Estimates for ideal, clean interfaces

crystal, theory, work per unit area to separate the interface into two free surfaces [J/m²]
R-3m CaGa2As2(10-14) on P63/mmc MoS2(0001), surrogate r²SCAN+rVV10, 0.4